C12H12Cl4N2O4 [C2/c] / ML-r²SCAN+rVV10 / first-order pressure coefficient of the electronic gap -68 meV/GPa
Y5O2NS4 [C2/m] / ML-r2SCAN / first-order pressure coefficient of the electronic gap -22 meV/GPa